Output of a DFT surrogate for possibly hypothetical materials (not simulated directly):

When Nb on Hf's site in Ag2Hf4O9 in C2/m is calculated with ML-HSE06 (remark: further charges may be stable), the (+/0) defect level above the top of the valence band is 2.62 eV. When a C-site vacancy (v_C) in V2OC2 in Cmc21 is calculated with ML-r²SCAN with HSE06 band edges (remark: further charges may be stable), the (+/0) defect level above the top of the valence band is 1.04 eV.